Surrogate-model predictions

compound, case, method, result
monoclinic HfO2, interstitial Li atom paired with an extra O atom between lattice sites at nearest-neighbour distance, ML-estimated HSE06, binding energy with the Fermi level at mid-gap 0.98 eV
diamond cubic Si, lithium in an interstitial position complexed with substitutional vanadium, surrogate HSE06, binding energy (positive means attraction) for vanadium_Si⁺ + Li_i⁺ -> (vanadium_Si–Li_i)²⁺ -0.13 eV
wurtzite GaN, B on Ga's site next to Zr on Ga's site, ML-estimated HSE06, complex binding energy with E_F at the valence band's top 0.12 eV
4H-SiC, Al_Si-F_i pair, ML-estimated HSE06, binding energy (positive if they attract) (Al_Si(-1) + F_i(+1) → Al_Si–F_i(0)) 1.04 eV